Predictions of a model fitted to DFT for materials that may not exist

Formula, Symmetry, Case, Method, Remark, Result
Ag6CaF8, R-3, -, ML-r2SCAN, -, shear modulus 11.7 GPa
Y2IrGa3, "Cm, #8", (101) surface, ML-r2SCAN, -, work function 3.45 eV
Pb3P4O9, "R3m, #160", (12-32) surface, ML-r2SCAN, -, surface energy 0.38 J/m²
Hf5Ge3O, "P6_3/mcm, #193", -, ML-r2SCAN, -, bulk modulus 159 GPa
BaAgInF6, "P312, #149", "single F ↔ Ba site swap, charge: 0", ML-r2SCAN, -, energy to exchange two nearby atoms 3.75 eV
Cs12Ba4Mg3Ag2As8, "P-4m2, #115", -, ML-r²SCAN+rVV10, -, hole mass 1.57 m_e
Na2Cd3I8, R-3m, -, ML-r2SCAN, -, formation energy -0.93 eV per atom
monolayer MoSi2N4 on Bi(01-12), -, -, ML-r²SCAN+rVV10 with HSE06 band edges, this method failed a lab check, electron barrier 0.38 eV